Throughout this document, values are a machine-learned model's estimates of what the named functional would produce, not calculations or measurements. Some random noise has been added.

Based on ML-HSE06, the defect-pair binding energy (all species neutral, positive for attraction) for Sr on the Si sublattice in the first coordination shell of Sb on the Ge sublattice in SiGe, ordered as zinc blende (the real alloy is random) is estimated at 1.8 eV.
Checked the ML-HSE06 pair binding energy (energy of the isolated neutral defects minus that of the neutral pair) for the first-neighbour pair formed by an extra Zn atom between lattice sites and the Hf-on-Si substitution in SiGe, ordered as zinc blende (the real alloy is random) and got about 2.60 eV.
The interstitial trapping energy (energy before capture minus energy after, neutral charge states throughout) that ML-HSE06 assigns to the complex formed when Ag at an interstitial site joins the vacancy-dopant cluster B3V in silicon is 4.2 eV.
Question: For a complex of one vacancy and three Sn and one Te on adjoining lattice sites in Ge, what is the full dissociation energy (cost of separating the cluster into a vacancy and individual dopants, all neutral) in ML-HSE06? Answer: 3.80 eV.
Next is Ga on the Si sublattice next to a single Bi atom replacing Ge in SiGe, ordered as zinc blende (the real alloy is random), where ML-HSE06 puts the neutral-pair binding energy (positive when the pair is more stable than its separate neutral parts) at 1.71 eV.
For the pair binding strength (energy by which the neutral pair lies below its separate neutral constituents) of germanium containing C on a host lattice site and substitutional B on the Ge site as nearest neighbours, ML-HSE06 yields about -0.3 eV.
We report the ML-HSE06 neutral complex binding energy for a defect pair in Si with B at an interstitial site next to vanadium at a site normally held by Si as 2.1 eV.
The pair binding energy (energy of the isolated neutral defects minus that of the neutral pair) for a single Al interstitial directly beside one C atom in place of a host Si atom in SiGe (F-43m), according to ML-HSE06, is 1.2 eV.
ML-HSE06 | Ru at a site normally held by Ge immediately neighbouring an extra Mn atom between lattice sites in SiGe | defect-pair binding energy (all species neutral, positive for attraction) | 2.0 eV
We consider an interstitial N atom and the Pt interstitial on neighbouring sites in SiGe (F-43m), for which the ML-HSE06 binding energy (energy released when two neutral defects form a neutral pair) is 1.9 eV.
The table lists the ML-HSE06 defect-defect binding energy for the nearest-neighbour configuration of one Ru atom in an interstitial position and a single Sr atom replacing Si in Si (Fd-3m) (remark: all defects neutral) as 2.7 eV.
Using ML-HSE06, we find that the binding energy of the added interstitial for germanium containing interstitial F attached to a dopant-vacancy complex of composition Si2V (remark: all defects neutral) is 2.6 eV.
Our ML-HSE06 estimate of the interstitial binding energy (relative to the existing neutral cluster and a distant neutral interstitial, positive if bound) for the defect in silicon made by adding a single Ru interstitial to the AsV cluster is about 3.7 eV.
Method: ML-HSE06; property: total binding energy; structure: a vacant site bordered by one Zn and two B in substitutional positions in germanium (remark: all defects neutral); value: 1.3 eV.
ML-HSE06 | one Sb atom in place of a host Si atom directly beside As substituting for Si in silicon | binding energy (neutral pair relative to its separate neutral parts, positive if bound) | 0.30 eV
The ML-HSE06 result for the overall cluster binding energy (all species neutral, positive when more stable than the fully separated parts) of a single Sb3BiV defect in silicon is 6.5 eV.
For the Ba-on-Si substitution adjacent to a substitutional Fe atom in silicon, the neutral binding energy (referenced to the two isolated neutral defects, positive if pairing is favoured) at the ML-HSE06 level of theory is about 1.8 eV.
